Neural-network predictions for real and hypothetical materials (not first-principles results)

With ML-r²SCAN, we obtain for YCuAuGa2 [P4/nmm] a spin polarisation P(EF) of 0 %.